Task: estimate the ML-r²SCAN+U result for NiHgBaF<sub>6</sub> (P-31c) (remark: without LO-TO splitting).
Answer: highest-frequency Γ mode without LO–TO splitting 436 1/cm

Task: estimate the ML-r²SCAN result for SnIrAgS<sub>4</sub> (Imma) (remark: without LO-TO splitting).
Answer: highest-frequency Γ mode without LO–TO splitting 382 1/cm

Q: What does ML-r²SCAN+U give for MgF<sub>2</sub> (magnesium fluoride) (Fm-3m) (remark: without LO-TO splitting)?
A: The highest-frequency Γ mode without LO–TO splitting is 413 1/cm.

Q: What does ML-r²SCAN+rVV10 give for BeMgSi<sub>2</sub>P<sub>4</sub> (I-4) (remark: without LO-TO splitting)?
A: The highest-frequency Γ mode without LO–TO splitting is 536 1/cm.